Rough figures, taken from calculations and perturbed at random

compound	space group	system	functional	migration barrier along [1 0 0] [eV]
Hf1 O2	Pca21	Sn_i diffusion, polar orthorhombic, neutral	approximate DFT (r2SCAN)	1.3